Every entry in this file is a machine-learned estimate of what the listed functional would return, not a calculated or measured result. Some random noise has been added.

For the binding energy (positive if they attract) (between neutral defects) of interstitial S complexed with Pd at the La position (S_i–Pd_La) in A-lanthanum oxide, estimated HSE06 yields 2.3 eV.
For Ta at an interstitial site adjacent to a Be atom occupying an Al lattice site (Ta_{i}–Be_{Al}) in rhombohedral LaAlO3, estimated HSE06 gives the Eb for neutral defects (energy cost of separating the pair) as 6.2 eV.
According to estimated r2SCAN, the interface segregation energy for an interface between Yb (fcc) and Si (001) containing the Zr_i defect (remark: an idealized interface) equals -0.4 eV.
Applied to the Te_{C}–Br_{C} center in 4H-CSi, estimated HSE06 gives the pair binding energy (positive if bound) for neutral pair from neutral constituents as 0.2 eV.
If estimated r2SCAN is used for Ag (111) deposited over boron at an areal density of 10.4 nm^-2 on MoB2 (01-12) (remark: not checked against measurements), the resulting relaxed separation work (lower of the values for leaving the impurity on the film or on the substrate) is 1.4 J/m^2.
For the TaB2 (AlB2 type)/Si (111) heterointerface hosting indium on a host lattice site (remark: an idealized interface), estimated r2SCAN gives the interface segregation energy (referenced to the dopant inside the semiconductor, negative if the best interface site attracts it) as about -1.9 eV.
Estimated r2SCAN puts the separation energy per unit area (after relaxation, impurity kept on the side that minimizes the energy) for the Ag (111)/Pd2Si (10-11) boundary decorated with 3.5 sulfur atoms per square nanometre (remark: not checked against measurements) at 1.2 J/m^2.
Based on estimated r2SCAN+rVV10, the work of adhesion (energy per area to part the interface into relaxed surfaces, leaving the impurity where the energy is lower) for an overlayer of Ta (110) on Al-terminated Ti2AlN (0001) with carbon at a coverage of 0.80 ML at the buried interface (remark: this method has passed no lab check, and failed one on pairs that react) is estimated at 3.13 J/m^2.
For CuAu (101) in contact with 4H-type SiC (10-10) across an interface containing sulfur at a coverage of 0.70 ML (remark: this method failed its lab check), the estimated r2SCAN+rVV10 relaxed interfacial work of separation is 0.5 J/m^2.
[estimated r2SCAN] The best-site segregation energy for an extra vanadium atom between lattice sites placed at the HfW2 (relaxed from COD 1538989)-on-Si (110) interface (remark: an idealized interface) is about -2.68 eV.
Next is interstitial O next to interstitial Sc in cubic BAs (F-43m), where estimated HSE06 puts the E_bind (neutral defects, isolated defects minus complex) at 1.61 eV.
We consider a vacancy of Ge next to Se on Ge's site in diamond-cubic Ge (Fd-3m), for which the estimated HSE06 binding energy for neutral pair from neutral constituents (positive if bound) is 2.4 eV.
Estimated HSE06 predicts the pairing energy (neutral pair from neutral constituents, isolated defects minus complex) for the complex formed by substitutional La and a B interstitial (La_Ge–Bᵢ) in α-Ge to be 2.6 eV.
With exchange and correlation described by estimated r2SCAN, the segregation energy (negative when the best interface site is more stable than a site inside the semiconductor) for an interface between Pt2Ge (Fe2P type) and Si (111) containing an interstitial nickel atom (remark: an idealized interface) is about -1.4 eV.
The estimated HSE06 result for the pairing energy (energy released on pairing) for neutral defects of a Fe–Al defect pair (Fe_{Ti}–Alᵢ) in rutile (TiO₂) is about 3.72 eV.
The estimated HSE06 data give the association energy for neutral pair from neutral constituents (positive means attraction) for a defect pair of hafnium substituting for copper and arsenic substituting for oxygen in Cu2O (Pn-3m, #224) as 1.2 eV.
At the estimated r2SCAN level, the work of adhesion (energy per area to part the interface into relaxed surfaces, leaving the impurity where the energy is lower) for the Ga (010)/MgF2 (110) interface after the addition of chlorine impurities at 1.1e15 cm⁻² (remark: not checked against measurements) is 0.0 J/m^2.
Within estimated HSE06, the trapping energy (energy released when the neutral cluster binds one more neutral interstitial) for a single oxygen interstitial bound to a vacancy with four In on neighbouring lattice sites in silicon comes to 1.5 eV.
